Estimated by a model fitted to DFT

1. HfZrO4 in Pc, Ta on Hf's site next to interstitial Cr, an ordered alloy: ML-HSE06 (remark: shallow levels aren't counted) ε(+1/0) above the valence band maximum 4.4 eV
2. wurtzite GaN in P63mc, Ge substituting for Ga paired with a K interstitial: surrogate HSE06 (remark: shallow levels aren't counted) ε(+2/0) − E_V 3.15 eV